La2ScAl (P21/m)
functional: ML-DFT (r2SCAN)
plasma frequency: 2.2 eV

CsBaAsS4 (Pnma)
functional: ML-r2SCAN+rVV10
formation energy: -1.3 eV/atom

Y4AlRu5 (P4/mmm), neutral yttrium vacancy (V_{Y}), Y-rich
functional: ML-DFT (r2SCAN)
formation energy: 3.8 eV

RaBa(O2)2 (C2/m)
functional: ML-r2SCAN+rVV10
electron effective mass: 0.7 m_e

La2ZnO4 (Pnma)
functional: ML-DFT (r2SCAN)
mean lattice thermal conductivity with one isotope of each element at 300 K by the Boltzmann equation in r2SCAN: 4 W/(m K)

alpha-chromium, dilute-limit Cu incorporation
functional: ML-DFT (r2SCAN)
heat of solution from its element: 0.9 eV

AgTaTeO6 (P-31c)
functional: ML-DFT (r2SCAN)
bulk modulus: 77 GPa

La6Cu3SnIr7 (P-3m1)
functional: ML-r2SCAN+rVV10
bulk modulus: 125 GPa

P63/mmc RhTe(10-10) on Pm-3m BaZrO3(100), fit 2
functional: ML-r2SCAN+rVV10 with HSE06 band edges
remark: this method failed a lab check
electron barrier: 2.8 eV

CuIn3Si2 (P2/m)
functional: ML-DFT (r2SCAN)
plasma frequency: 5.9 eV

C2/c BiO2(001) on Ia-3 La2O3(110)
functional: ML-r2SCAN+rVV10
remark: this method failed a lab check
work of separation: 1.3 J/m²

AgGaAl4S8 (F-43m), magnesium substituting for gallium (Mg_{Ga})
functional: ML-r2SCAN+rVV10 with HSE06 band edges
remark: further charges may be stable
transition level above valence band (0/-1): 0.2 eV